Estimates, from a fitted model

Columns: ML-estimated band gap [eV]; ML-estimated thermal conductivity [W/(m K)]; ML-estimated formation enthalpy per atom [eV/atom]; ML-estimated shear modulus [gigapascals]
Sr0.73Zn0.27Te | 2.4 1.19 -1.5 20
RbHgBiSe3 | 1.4 0.356 -0.60 12
Cs3Sb1.42Eu0.58Cl9 [P321] | 2.2 0.464 -1.8 6.1
Pr2.7Ce0.3Si2Se8Br | 2.0 0.66 -1.5 22
PrSc0.08Fe0.92O3 | 2.1 4.43 -2.9 80
Sr3P0.92O0.06Sb0.8Bi0.2 | 1.1 1.00 -1.2 27
PO2 | 6.6 5.0 -2.2 18
GaFe0.25In0.75O3 | 2.9 6.3 -2.0 69